Estimates, from a fitted model

ML-estimated mean atomic volume [Å³ per atom]:
SnBiClO2 18.5
V₃FeO₉ 13.9
SbH₈ClN₄ 10.7
Nb₃Ba₃ClO₁₀ 15.8
Fe₅CeSi 14.3
InCdSe₂ 27
Li₃Mg₂C₆N₆O₆F 10.9
Fe₃LuB₂ (P6/mmm) 11.3
EuSCl (Pnma) 23
SiSnTe₃ 31
VMn2ClO7 14.6
K2CdS2O8 13.9
GaTeCl₇ 30
Cs1.75Rb0.25PtI6 41
NiMnK₂C₆N₆ 16.3
TePb₂O₄F₂ 14.9
Ba2Zn(SH)6 19.1
Pt₂InHf 17.5
Y6FeBi4Se16 26
CuIn₂KSe₄ 28
Hg₂Be₂SF₆ 14.9
Cd₂Rb₂Se₃O₁₂ 16.1
Nb₁₆Ce₉CsO₃₅ 13.4
C₂F₂ON₄ 12.3